Predictions of a model fitted to DFT for real and hypothetical materials (not first-principles results).

When PbHfBr6 (P-31c) is calculated with ML-r²SCAN+U+rVV10, the effective hole mass along the crystallographic c axis is 2.53 m_0.